Output of a DFT surrogate for materials that may not exist:

CaPb$_{2}$S$_{3}$ [C2/m]
functional: ML-r2SCAN+rVV10
conduction-band effective mass: 0.3 m0

CsNCl6 [R-3m]
functional: ML-r2SCAN+rVV10
predicted band gap: 1.1 eV

Na$_{2}$Ni$_{2}$Si$_{2}$O$_{7}$(10$\bar{1}$1) surface [P$\bar{3}$1m]
functional: ML-r2SCAN+U
specific surface energy: 1.0 J m⁻²

ScWOs(110) surface [Imma]
functional: ML-r2SCAN+rVV10
work function φ: 4.0 eV